Estimates for ideal, clean interfaces

Calculations on a CoPt(101)/MgPd(110) stack with estimated r2SCAN+rVV10 yield a work of interfacial separation of 3.29 J m-2.